Surrogate-model predictions (not simulated directly):

orthorhombic Ni₅TiP₂ (space group Pmmn, no. 59) was studied in ML-r²SCAN, where its Drude plasma frequency equals 2.5 eV.
tetragonal In₂AsN (space group P4₁2₁2, no. 92) was studied in ML-r²SCAN+rVV10, where its Drude plasma frequency equals 0.4 eV.
Within ML-r²SCAN, hexagonal PtMn₂N (space group P6₃/mmc, no. 194) is found to have a Drude plasma frequency of 3.1 eV.
Within ML-r²SCAN, monoclinic Ru₂Co₃Zn₃ (space group C2/m, no. 12) is found to have a Drude plasma frequency of 3.8 eV.
BaMgZn2 (space group Pnma) was studied in ML-r²SCAN, where its Drude plasma frequency equals 3.0 eV.
Within ML-r²SCAN, Hf2Rh3Zn (space group P-3m1) is found to have a Drude plasma frequency of 3.8 eV.
Within ML-r²SCAN, tetragonal Ga₂RhSc₃ (space group P4/mmm, no. 123) is found to have a Drude plasma frequency of 3.7 eV.
Within ML-r²SCAN, monoclinic Mn₃VAs₄ (space group Pm, no. 6) is found to have a Drude plasma frequency of 2.3 eV.